# Approximate values from a learned model for materials that may not exist (not simulated directly)

MnGeRuBi (F-43m, #216) by ML-r²SCAN -> atomisation energy per atom 3.9 eV atom⁻¹
SiC2N4(110) deposited on Tb2O2Te(103) by ML-r²SCAN+rVV10 with HSE06 band edges (remark: 4f levels left out) -> conduction band discontinuity ΔEc (positive if higher in SiC2N4) 1.5 eV
NbTa3Ti (C2/m, #12) by ML-r²SCAN -> Debye temperature 255 K
PtGe2/β-Ga2O3(001) contact by ML-r²SCAN with HSE06 band edges (remark: this method failed a lab check) -> Schottky barrier Φp 3.2 eV